Throughout this document, values are a machine-learned model's estimates of what the named functional would produce, not calculations or measurements. Some random noise has been added.

This section concerns interstitial Fe next to interstitial Sc in diamond cubic Si (Fd-3m), whose E_bind (> 0 is attractive) for neutral defects in ML-estimated HSE06 is 1.5 eV.
The ML-estimated HSE06 functional places the E$_{b}$ for neutral pair from neutral constituents (positive if bound) for a nearest-neighbor Y$_\text{Ge}$–Zr$_\text{i}$ pair in diamond-cubic Ge (Fd-3m) at about 2.0 eV.
With exchange and correlation described by ML-estimated HSE06, the complex binding energy (energy released on pairing) for neutral pair from neutral constituents for Nb on Si's site next to Ru on Si's site in zinc-blende SiGe (F-43m, an ordered alloy) is 1.3 eV.
The ML-estimated HSE06 value of the binding energy (positive if they attract) (between neutral defects) for substitutional Y next to an interstitial Ru atom (Y$_{\mathrm{Ge}}$–Ru$_{\mathrm{i}}$) in α-Ge is 2.14 eV.
ML-estimated HSE06 puts the E_b for neutral pair from neutral constituents (positive = bound) for F on Ge's site next to vanadium on Si's site in zinc-blende SiGe (F-43m, an ordered alloy) at about 2.24 eV.
Here the binding energy of the added interstitial for interstitial vanadium bound to a vacancy with four In on neighbouring lattice sites in diamond-cubic Ge (remark: all defects neutral) is given by ML-estimated HSE06 as 1.6 eV.
When the Ca_Si-Pd_Si complex in Si is treated with ML-estimated HSE06, the binding energy for neutral pair from neutral constituents (isolated defects minus complex) is 2.1 eV.
Result for Co on Si's site next to interstitial W in zinc-blende SiGe (F-43m, an ordered alloy), ML-estimated HSE06 level, binding energy (positive if they attract) (between neutral defects): 2.3 eV.
When a single Cl interstitial attached to a cluster of four Sn substituted next to a vacancy in Si (remark: all defects neutral) is treated with ML-estimated HSE06, the binding energy of the added interstitial is about 1.6 eV.
The ML-estimated HSE06 data give the binding energy Eb for neutral defects (positive = bound) for a defect pair of the vanadium interstitial and Ru on a lattice site in germanium as about 1.89 eV.
Our ML-estimated HSE06 estimate of the incremental interstitial binding energy for Na at an interstitial site held at a vacancy with one S on neighbouring lattice sites in Si-I (remark: all defects neutral) is 2.5 eV.
In the ML-estimated HSE06 description of Ge-site Al neighboring Ge-site Re in zinc blende SiGe (F-43m, modeled as an ordered alloy), the binding energy (neutral pair from neutral constituents, isolated defects minus complex) is 0.1 eV.
Using ML-estimated HSE06, we find that the binding energy of the added interstitial for an interstitial Au atom attached to a vacancy decorated with three Te on adjacent substitutional sites in Ge (remark: all defects neutral) is 2.2 eV.
Within ML-estimated HSE06, the sequential binding energy (energy with which the preformed neutral cluster holds one further neutral interstitial) for the O_i defect bound to a dopant-vacancy complex of composition Sn3V in diamond cubic Si (Fd$\bar{3}$m, no. 227) comes to 1.2 eV.
System: the vacancy-dopant cluster NSiV in germanium; functional: ML-estimated HSE06; overall cluster binding energy (all species neutral, positive when more stable than the fully separated parts): 1.39 eV.
The ML-estimated HSE06 value of the interstitial binding energy (relative to the existing neutral cluster and a distant neutral interstitial, positive if bound) for an extra Ti atom between lattice sites bound to a vacancy with three B on neighbouring lattice sites in α-Ge is 4.27 eV.
Question: For Br_Ge-V_Ge in zinc-blende SiGe (F-43m, chemically ordered alloy), what is the association energy (> 0 is attractive) for neutral pair from neutral constituents in ML-estimated HSE06? Answer: 3.0 eV.
